Within ML-DFT-r2SCAN, Zn2Pd2Li2Sc in C2/m is found to have a lowest plasma frequency of 4.02 eV. Within ML-DFT-r2SCAN, Zn2NiSn3 in P63/mmc is found to have a lowest plasma frequency of 5.41 eV. Within ML-r2SCAN+rVV10, SrLa5Se4 in I4/m is found to have a lowest plasma frequency of 3.15 eV. Within ML-DFT-r2SCAN, GaCuTa4 in P4/mcc is found to have a lowest plasma frequency of 2.56 eV. InHoSi2B6P in R3m was studied in ML-DFT-r2SCAN, where its lowest plasma frequency equals 1.97 eV. Sr3Ca3Ge9PdPt2 in P-4 was studied in ML-DFT-r2SCAN, where its lowest plasma frequency equals 1.80 eV. Cr4Ga6Ge2As5Pd27 in Cmm2 was studied in ML-DFT-r2SCAN, where its lowest plasma frequency equals 1.63 eV. Rh4NiAl5 in P4/mmm was studied in ML-DFT-r2SCAN, where its lowest plasma frequency equals 4.07 eV. LiAuSn in P63/mmc was studied in ML-DFT-r2SCAN, where its lowest plasma frequency equals 5.79 eV. Ga3Pd4Si in Pm was studied in ML-DFT-r2SCAN, where its lowest plasma frequency equals 4.28 eV. Within ML-r2SCAN+rVV10, Ru3Ba2Sb3 in Immm is found to have a lowest plasma frequency of 1.75 eV. Sr2Pt4BiGe3 in P-4m2 was studied in ML-DFT-r2SCAN, where its lowest plasma frequency equals 2.42 eV. TiRhP in P-62m was studied in ML-DFT-r2SCAN, where its lowest plasma frequency equals 1.56 eV. Ga3Ni2Ba2 in C2/m was studied in ML-DFT-r2SCAN, where its lowest plasma frequency equals 2.65 eV. Within ML-DFT-r2SCAN, Y6AlGe2 in Immm is found to have a lowest plasma frequency of 1.08 eV. Within ML-DFT-r2SCAN, SnRhNiTi in P3m1 is found to have a lowest plasma frequency of 2.46 eV. Ir8Au2In in P4/nmm was studied in ML-DFT-r2SCAN, where its lowest plasma frequency equals 3.15 eV. Within ML-DFT-r2SCAN, NiY7S5 in Cmcm is found to have a lowest plasma frequency of 1.98 eV. Within ML-DFT-r2SCAN, Al4Ag2La in Cmmm is found to have a lowest plasma frequency of 3.79 eV. RhBiSbO6 in P-31c was studied in ML-DFT-r2SCAN, where its lowest plasma frequency equals 1.34 eV. Within ML-DFT-r2SCAN, Mo2Ag2NbTiY2 in Cm is found to have a lowest plasma frequency of 2.73 eV. Within ML-r2SCAN+rVV10, CrPAu in Pc is found to have a lowest plasma frequency of 1.66 eV. FeRhPtZn in I-4m2 was studied in ML-DFT-r2SCAN, where its lowest plasma frequency equals 4.99 eV. Within ML-DFT-r2SCAN, La8RhAl2 in Immm is found to have a lowest plasma frequency of 2.19 eV. Ca6Ga9AgGe12Au2 in R3 was studied in ML-DFT-r2SCAN, where its lowest plasma frequency equals 1.16 eV. Within ML-DFT-r2SCAN, In2SnAg4 in C2/m is found to have a lowest plasma frequency of 5.28 eV. Within ML-DFT-r2SCAN, Ni2CoTi2 in C2/m is found to have a lowest plasma frequency of 2.35 eV. Hf6Sc2Al8GaSn in P4/mmm was studied in ML-DFT-r2SCAN, where its lowest plasma frequency equals 2.80 eV. Within ML-DFT-r2SCAN, CuNiBa2P2 in P-6m2 is found to have a lowest plasma frequency of 0.38 eV. Within ML-DFT-r2SCAN, AgCuV4C2 in P-6m2 is found to have a lowest plasma frequency of 2.52 eV. Bi5SbTe4 in I4/m was studied in ML-r2SCAN+rVV10, where its lowest plasma frequency equals 5.29 eV. Hf2Nb2V3Si2Mo2 in C2/m was studied in ML-DFT-r2SCAN, where its lowest plasma frequency equals 2.40 eV.